Estimates, from a fitted model

Table. ML-estimated Debye temperature θ_D [K].
Ru0.8633Ni0.0267Os0.08Ir0.03As2 430
La3Re7 174
Bi1.9Sn0.1Pd 155
ErPt 210
EuIr2C2 256
Pd0.38Rh0.62 410
Nd2Ge2O7 435
SrN3 312
YSbRh2 (Fm-3m) 273
Si2.74Mo5C0.26 555
Al0.08Ge6.92Cr3 428
Al2AgH6 397
LiNi2Te2 192
ordered Ca0.5Sr0.5S 367
Ba2TiSnSi2O10 443
EuTe2Si4 249